## AlRbO2 (space group P21/c, #14)
ML-r²SCAN results
isotope-pure κ_ph at T = 300 K, averaged over directions (BTE, r2SCAN): 1.80 W m-1 K-1

## TlZnCl3 (space group I4/mcm, #140)
ML-r²SCAN results
effective mass of holes: 1.44 m0

## monoclinic TaSb2(001)/monoclinic Sb2AsS2(20-1)
ML-r2SCAN+rVV10 results
remark: this method failed a lab check
work per unit area to separate the interface into two free surfaces: 1.63 J m-2

## K2Sr7In3P14Rh14 (space group P1, #1)
ML-r²SCAN results
bare plasma frequency ω_pl: 2.12 eV